crystal & symmetry & functional & mean linear thermal expansion at 300 K by r2SCAN [10⁻⁶/K] \\
\hline
IrV3 & #221 & ML-r²SCAN, quasi-harmonic to first order & 6.4 \\